Neural-network predictions for known or invented materials

ML-r2SCAN meta-GGA run on Ag4Ni2Ga3 (C2/m) finished: single-crystal elastic constant C12 = 104 GPa
ML-r2SCAN meta-GGA run on Y3Ni3Zn (P3m1) finished: single-crystal elastic constant C12 = 71 GPa
ML-r2SCAN meta-GGA run on intermetallic Ca2Mg4CuRu3 (Immm) finished: single-crystal elastic constant C12 = 53 GPa
ML-r2SCAN+U run on Mn3NbSi6Ir2O18 (Cc) finished: single-crystal elastic constant C12 = 87 GPa
ML-r2SCAN meta-GGA run on RhPt5W4 (P4/mmm) finished: single-crystal elastic constant C12 = 140 GPa
ML-r2SCAN+rVV10 run on Y3Te3Se (R32) finished: single-crystal elastic constant C12 = 26 GPa
ML-r2SCAN meta-GGA run on palladium silver sulfide (Pd5AgS) (P4/mmm) finished: single-crystal elastic constant C12 = 148 GPa
ML-r2SCAN+rVV10 run on SnGeSiS6 (Fdd2) finished: single-crystal elastic constant C12 = 13 GPa
ML-r2SCAN meta-GGA run on intermetallic Rh2ZnGa (Cmcm) finished: single-crystal elastic constant C12 = 138 GPa
ML-r2SCAN meta-GGA run on Nb4AlC3 (P63/mmc) finished: single-crystal elastic constant C12 = 115 GPa
ML-r2SCAN meta-GGA run on nickel platinum selenide (Ni2PtSe4) (Imma) finished: single-crystal elastic constant C12 = 63 GPa
ML-r2SCAN meta-GGA run on ordered Ta0.125Nb0.875CdTe0.25S1.75 (C2) finished: single-crystal elastic constant C12 = 45 GPa
ML-r2SCAN meta-GGA run on intermetallic LaPdGa11 (C2/m) finished: single-crystal elastic constant C12 = 58 GPa
ML-r2SCAN meta-GGA run on GeTa4Ru5 (P4/mmm) finished: single-crystal elastic constant C12 = 199 GPa
ML-r2SCAN meta-GGA run on YPtIr2Al (Imm2) finished: single-crystal elastic constant C12 = 136 GPa
ML-r2SCAN meta-GGA run on LaW6Ge3As (P-6m2) finished: single-crystal elastic constant C12 = 136 GPa